Estimates, from a fitted model

Columns: ML-estimated fundamental band gap [electronvolts]; ML-estimated Debye temperature θ_D [K]
CoCs2SiS4 2.61, 191
AgN0.1O0.9 1.45, 182
Ca3B7BrO13 6.84, 557
Cd0.8Hg0.2Cr2Se4 1.09, 223
RbGaCr1.9Nd0.1O8 2.31, 302
SnIn2Ba6Se11 2.07, 187
CuGaBr4 3.47, 153
Ag0.3Na0.7O 1.72, 351
Zr1.86Cu0.5Rb0.5S4 1.23, 277
Ba2VIr0.9P0.1O6 0.77, 330
La0.99Ce0.01H3 1.83, 388
Y6TeO12 4.50, 515
MnNa2Ge2O6 3.38, 381
MoTa9O25 3.79, 385
Rh0.95Dy0.05I3 1.21, 132
CuTb2RbSe2S2 1.77, 241
Cd1.007Te0.945Sb0.0392Ge0.0098 1.37, 161
Pb2ZrSrO7 2.44, 375
Mg2SiTe4 1.67, 191
AgH8C3S3As5 2.37, 183
Pr1.93Nd0.07TeO6 3.81, 392
NdH3Se3O6 3.66, 253
Ga1.64Fe0.36O3 2.99, 566
YSbO4 4.29, 469